# Learned estimates of DFT results (not first-principles results)

Formula & Symmetry & Case & Functional & Remark & Result \\
\hline
Mg$_{3}$VS$_{4}$ & I4/mmm & point defect F$_\text{S}$, at the allowed chemical potentials that minimize its formation energy & ML-r²SCAN+rVV10 with HSE06 band edges & further charges may be stable & formation energy with Fermi level in mid gap 1.33 eV \\
BiSi2Se6 & P-1 & Se vacancy, in the growth that favours it most & ML-r²SCAN+rVV10 with HSE06 band edges & further charges may be stable & formation energy with Fermi level in mid gap 0.83 eV \\
Tl$_{3}$Na$_{2}$In$_{4}$I$_{9}$ & I4/mmm & point defect V$_\text{In}$ & an ML model of the study of a defect (r²SCAN+rVV10, against HSE06's band edges, with one trapped carrier's self-interaction removed) & further charges may be stable & defect's formation energy in mid-gap, under the growth that favours it -0.46 eV \\
BaGe(PO$_{4}$)$_{2}$ & C2/m & point defect H$_\text{i}$, at the allowed chemical potentials that minimize its formation energy & ML-r²SCAN with HSE06 band edges & further charges may be stable & formation energy with Fermi level in mid gap 1.26 eV \\